Estimates from a network trained on simulations for materials that may not exist (not first-principles results)

compound	symmetry	case	theory	result
Nb3La2Ge4(110) surface	Cmce	-	ML-r2SCAN meta-GGA	surface energy 1.41 J/m2
Ga4NP3	P-43m	-	ML-r²SCAN, quasi-harmonic to first order	mean linear thermal expansion at 300 K by r2SCAN 5.6 10⁻⁶/K
Pt2ZrZnSb2	I-42d	-	ML-r2SCAN meta-GGA	shear modulus 49 GPa
NaLaSe2	R-3m	(01-12) surface	ML-r²SCAN+rVV10	surface energy 0.59 J/m2